Source of all values: a machine-learned model estimating the named method's output, not calculations or measurements. Some random noise has been added.

Estimated association energy (isolated defects minus complex) for neutral defects for the (N_O + F_i) complex in α-stannous oxide (estimated HSE06): 0.9 eV.
For Cu₃Au(111) on CaF₂(111) with chlorine at 6.7 atoms per nm² trapped beneath the film (remark: not checked against measurements), the relaxed work of separation expected from estimated r²SCAN is 0.1 J/m².
With estimated r²SCAN, the interfacial segregation energy (energy at the preferred interface site, taking the semiconductor interior as zero) for the indium-on-Si substitution placed at the Li-on-Si(111) interface (remark: an idealized interface) is -1.71 eV.
We consider a cluster of two P substituted next to a vacancy in diamond-cubic Ge (Fd-3m) with interstitial sodium attached, for which the estimated HSE06 neutral-interstitial binding energy is about 2.1 eV.
Our estimated HSE06 estimate of the E_bind for neutral defects (isolated defects minus complex) for a substitutional bismuth impurity neighboring a substitutional sulfur impurity in diamond cubic Si (Fd-3m) is 1.00 eV.
Estimated HSE06 interstitial trapping energy (energy before capture minus energy after, neutral charge states throughout) for Si containing one boron atom in an interstitial position attached to a vacancy decorated with three As on adjacent substitutional sites: 4.66 eV.
[estimated r²SCAN] The relaxed adhesion energy (work per area to split the interface, minimized over which surface keeps the impurity) for the interface between Pd(001) and baddeleyite-structured ZrO₂(1̄11) containing 10.1 atoms of carbon per square nanometre (remark: not checked against measurements) is about 0.4 J/m².
